| Compound | Space group | System | Method | Remark | Result |
|---|---|---|---|---|---|
| UVS₃ | Pnma | temperature: 300 | ML-DFT-r2SCAN | - | average LTC at 300 K excluding isotope scattering, from r2SCAN Boltzmann transport calculations 3.00 W/mK |
| Li4Ba3As4 | Immm | - | ML-DFT-r2SCAN | - | static dielectric constant ε_0 19.6 |
| film of Rh₂Sn on diamond(111) | - | - | ML-r2SCAN with HSE06 band edges | this method failed a lab check | Schottky barrier height for electrons 4.20 eV |
| interface of GaSb₀.₁₈₇₅As₀.₈₁₂₅ with In₀.₃₇₅Al₀.₆₂₅As₀.₆₈₇₅Sb₀.₃₁₂₅ on In₀.₃₇₅Ga₀.₆₂₅As(001) | - | - | ML-HSE06 + SOC | this method failed a lab check | band offset VBM(first layer) − VBM(second layer) 0.07 eV |
| PbZn(ScO₄)₂ | Pc | - | ML-PBEsol+U | without LO-TO splitting | highest-frequency Γ mode without LO–TO splitting 867 cm⁻¹ |
| I-43d Bi₄Si₃O₁₂(100)/Fm-3m CaO(100) heterojunction | - | - | ML-r2SCAN+rVV10 with HSE06 band edges | - | band offset VBM(film) − VBM(substrate) -0.74 eV |
| SrCuH₃O₃F | P2₁/m | temperature: 300 K | ML-r2SCAN+rVV10 | - | phonon thermal conductivity of the isotopically pure crystal 2.96 W/mK |
| Zr(CN₂)₂ | Pbcn | - | ML-r2SCAN+rVV10 | - | effective hole mass 1.32 m0 |
| Na₂CaSnS₄ | Pmn2₁ | (010) surface plane | ML-DFT-r2SCAN | - | ionisation energy 5.43 eV |
| CuIO₄ | P2₁/c | - | ML-DFT-r2SCAN | - | shear modulus 36.2 GPa |
| Ir₂Be₃ | P3 | - | ML-DFT-r2SCAN | - | bulk modulus B_0 235 GPa |
| amorphous Nb60Hf24Si16 oxide | - | - | ML-r2SCAN+rVV10 | a learned potential made the glass | modulus of elasticity in tension 77 GPa |
| V₈CuNiO₁₆ | Pm | - | ML-r2SCAN+U and HSE06 | - | electronic dielectric constant 7.60 |
| Tl(0001) on ThO2(111) (fluorite structure) | - | - | ML-r2SCAN+rVV10 | this method failed a lab check | interface separation energy 0.49 J/m² |
| Mn₂Fe₄Co₃Rh₃N₃ | P4/mmm | - | ML-DFT-PBEsol | - | ρ(300 K) 45.9 μΩ·cm |
| MgCa2Se2S | Cmc21 | - | ML-r2SCAN+rVV10 | - | formation enthalpy -2.03 eV/atom |